Estimated by a model fitted to DFT

| Crystal | Functional | Remark | Work of separation [J/m2] |
|---|---|---|---|
| PrSF(001) (P4/nmm) on top of strontium sulfide (100) (Fm3̄m) | estimated r2SCAN+rVV10 | - | 0.38 |
| vanadium nitride (100) (Fm3̄m) on top of ErMg(100) (Pm3̄m) | estimated r2SCAN+rVV10 | - | 2.65 |
| gallium phosphide (100) (F4̄3m) on top of Bi₂MoO₆(100) (Pca2₁) | estimated r2SCAN+rVV10 | - | 0.98 |
| Zn₂PN₃(100) (Cmc2₁) on top of sodium nitrate (101̄1) (R3̄c) | estimated r2SCAN+rVV10 | - | 0.59 |
| titanium hydride (101) (I4/mmm) on top of bismuth oxyselenide (112) (I4/mmm) | estimated r2SCAN+rVV10 | this method failed a lab check: work of separation | 1.25 |
| Nb₅Se₄(100) (I4/m) on top of zirconia(101) (P4₂/nmc) | estimated r2SCAN+rVV10 | this method failed a lab check: work of separation | 0.57 |
| V₃S(101) (I4̄2m) on top of Ta₃AlC₂(0001) (P6₃/mmc) | estimated r2SCAN+rVV10 | - | 4.27 |
| CaNb₂O₄(011) (Pbcm) on top of zinc metavanadate (101̄) (C2/m) | estimated r2SCAN+rVV10 | - | 2.18 |
| BaMoO₃(100) (Pm3̄m) on top of molybdenum dioxide (100) (P4₂/mnm) | estimated r2SCAN+rVV10 | - | 1.81 |
| I-42d CdSnAs2(110) on I-42d AgInSe2(110) | estimated r2SCAN+rVV10 | - | 1.07 |
| barium titanate (010) (Amm2) on top of silver bromide (100) (Fm3̄m) | estimated r2SCAN+rVV10 | - | 0.56 |
| iron platinum (100) (P4/mmm) on top of Pt₂Ge(112̄1) (P6̄2m) | estimated r2SCAN+rVV10 | - | 3.52 |